Machine-learning estimates, not calculations

Task: estimate the estimated hybrid DFT (HSE06) result for migration of the cobalt interstitial in SiGe [F-43m] (ordered zinc-blende, neutral charge state).
Answer: migration barrier 0.42 eV

Task: estimate the estimated hybrid DFT (HSE06) result for a defect pair of an interstitial vanadium atom and an interstitial lithium atom in IGZO (InGaZnO4) [P2/m] (an ordered alloy).
Answer: pair binding energy for (Li_i–vanadium_i)²⁺ formed from Li_i¹⁺ + vanadium_i¹⁺ (energy cost of separating the pair) -0.08 eV

Q: What does ML-estimated hybrid DFT (HSE06) give for a defect pair of a zirconium dopant on an indium site and a titanium dopant on an indium site in zincblende indium phosphide?
A: The pair binding energy for (Ti_In–Zr_In)²⁺ formed from Ti_In¹⁺ + Zr_In¹⁺ (energy cost of separating the pair) is -0.27 eV.

Task: estimate the ML-DFT (r2SCAN) result for migration of the tellurium interstitial in tin monoxide (SnO) [P4/nmm] (tetragonal, 2+ charge state).
Answer: migration barrier 0.93 eV

Q: What does ML-estimated hybrid DFT (HSE06) give for a defect pair of a palladium dopant on a silicon site and a germanium dopant on a silicon site in 4H-silicon carbide [P6_3mc] (remark: shallow levels aren't counted)?
A: The transition level ε(0/1+) measured from the VBM is 0.24 eV.

Task: estimate the surrogate hybrid DFT (HSE06) result for a defect pair of an interstitial lithium atom and an aluminum-site vacancy in α-alumina (remark: shallow levels aren't counted).
Answer: transition level ε(1-/0) measured from the VBM 1.29 eV

Task: estimate the surrogate hybrid DFT (HSE06) result for a defect pair of an interstitial iron atom and a lanthanum dopant on a hafnium site in m-hafnium oxide.
Answer: pair binding energy for (La_Hf–Fe_i)¹⁻ formed from La_Hf¹⁻ + Fe_i⁰ (energy cost of separating the pair) 0.3 eV

Q: What does estimated DFT (r2SCAN) give for migration of the antimony interstitial in aluminum nitride (AlN) [P6_3mc] (wurtzite, 3+ charge state)?
A: The migration barrier is 2.11 eV.

Q: What does ML-estimated hybrid DFT (HSE06) give for a vacancy of O next to interstitial Na in alpha-quartz SiO2 [P3221] (remark: shallow levels aren't counted)?
A: The transition level ε(1-/0) measured from the VBM is 6.55 eV.

Q: What does ML-predicted hybrid DFT (HSE06) give for As on Si's site next to Mg on Zr's site in ZrSiO4 [I41/amd] (remark: shallow levels aren't counted)?
A: The transition level ε(1-/1+) measured down from the CBM is 5.73 eV.

Task: estimate the ML-predicted hybrid DFT (HSE06) result for migration of the iron interstitial in titanium dioxide (TiO2) [P4_2/mnm] (rutile, 4+ charge state).
Answer: migration barrier 1.42 eV

Task: estimate the ML-estimated hybrid DFT (HSE06) result for Zr migration by the interstitial mechanism in GaN [P63mc] (wurtzite, charge +4).
Answer: migration barrier 1.75 eV

Task: estimate the surrogate DFT (r2SCAN) result for migration of the cobalt interstitial in cuprous oxide (Cu2O) [Pn-3m] (cuprite, neutral charge state).
Answer: migration barrier 0.53 eV

Task: estimate the ML-predicted DFT (r2SCAN) result for migration of the strontium interstitial in gallium antimonide (GaSb) [F-43m] (zinc-blende, 2+ charge state).
Answer: migration barrier 1.33 eV

Task: estimate the estimated DFT (r2SCAN) result for migration of the barium interstitial in gallium oxide (Ga2O3) [C2/m] (β-phase, 2+ charge state).
Answer: migration barrier 1.09 eV

Q: What does ML-estimated hybrid DFT (HSE06) give for migration of the lanthanum interstitial in boron nitride (BN) [F-43m] (zinc-blende, 3+ charge state)?
A: The migration barrier is 2.99 eV.

Task: estimate the estimated hybrid DFT (HSE06) result for a defect pair of an interstitial chlorine atom and a nitrogen dopant on an oxygen site in argutite (germanium dioxide).
Answer: pair binding energy for p-type limit, EF = Ev (energy cost of separating the pair) -0.4 eV

Q: What does surrogate DFT (r2SCAN) give for migration of the yttrium interstitial in calcium fluoride (CaF2) [Fm-3m] (fluorite-type, 3+ charge state)?
A: The migration barrier is 2.85 eV.

Task: estimate the ML-hybrid DFT (HSE06) result for a defect pair of a titanium dopant on an indium site and a beryllium dopant on an indium site in bixbyite indium oxide [Ia-3].
Answer: pair binding energy for (Be_In–Ti_In)¹⁺ formed from Be_In⁰ + Ti_In¹⁺ (energy cost of separating the pair) 0.19 eV

Q: What does ML-estimated hybrid DFT (HSE06) give for a defect pair of substitutional titanium and substitutional palladium in c-silicon?
A: The pair binding energy for (Pd_Si–Ti_Si)¹⁺ formed from Pd_Si¹⁺ + Ti_Si⁰ (energy cost of separating the pair) is 0.52 eV.

Task: estimate the ML-estimated DFT (r2SCAN) result for migration of the palladium interstitial in boron arsenide (BAs) [F-43m] (zinc-blende, 1+ charge state).
Answer: migration barrier 1.09 eV

Task: estimate the estimated hybrid DFT (HSE06) result for a defect pair of an interstitial hydrogen atom and a niobium dopant on a magnesium site in periclase (magnesium oxide).
Answer: pair binding energy for (Nb_Mg–H_i)¹⁻ formed from Nb_Mg⁰ + H_i¹⁻ (energy cost of separating the pair) 0.84 eV

Task: estimate the ML-estimated hybrid DFT (HSE06) result for a defect pair of an interstitial manganese atom and a strontium dopant on a hafnium site in HZO (HfZrO4) [Pc] (an ordered alloy).
Answer: pair binding energy for (Sr_Hf–Mn_i)³⁺ formed from Sr_Hf¹⁻ + Mn_i⁴⁺ (energy cost of separating the pair) 1.98 eV

Task: estimate the estimated hybrid DFT (HSE06) result for Li on La's site next to interstitial K in hexagonal La2O3 [P-3m1].
Answer: pair binding energy for (Li_La–K_i)¹⁻ formed from Li_La²⁻ + K_i¹⁺ (energy cost of separating the pair) 1.03 eV